amorphous HfSiO4 covered by LuSn; ML-r2SCAN (remark: a learned potential made the glass); unrelaxed W_sep 1.79 J/m²